formula & symmetry & system & theory & isotopically pure lattice thermal conductivity [W/(m K)] \\
\hline
AgBi$_2$RuO$_6$ & R3, #146 & at 300 K & ML-r2SCAN & 1.22 \\